Machine-learning estimates for known or invented materials

With ML-r2SCAN meta-GGA, we obtain for Y₄CBi₂ (I4/mmm, no. 139) a B/G of 2.01. Calculations on Zn3C2SN6 (I4132) with ML-r2SCAN meta-GGA yield a B/G of 2.96. Calculations on Mg₇ZnIn₂₄Si₄ (C2, no. 5) with ML-r2SCAN meta-GGA yield a B/G of 3.32. With ML-r2SCAN meta-GGA, we obtain for ScGa₄PtAu₁₆ (P-1, no. 2) a B/G of 5.63. Calculations on Ca₃Rh (C2/m, no. 12) with ML-r2SCAN meta-GGA yield a B/G of 1.83. With ML-r2SCAN meta-GGA, we obtain for CuGaNi (Fmmm, no. 69) a B/G of 2.95. Calculations on MnAl3CoCu2Mo (P4/mmm) with ML-r2SCAN meta-GGA yield a B/G of 1.89. With ML-r2SCAN meta-GGA, we obtain for Er₂FeAl₈ (P4/mmm, no. 123) a B/G of 1.183. With ML-r2SCAN meta-GGA, we obtain for Ir₂CuB (P6₃/mmc, no. 194) a B/G of 2.90. With ML-r2SCAN meta-GGA, we obtain for Sc₆Ru₅Ir (Immm, no. 71) a B/G of 2.44. With ML-r2SCAN meta-GGA, we obtain for Ni₃Zn₂Sb (P-3m1, no. 164) a B/G of 4.54. With ML-r2SCAN meta-GGA, we obtain for CaYZnGa (F-43m) a B/G of 1.44.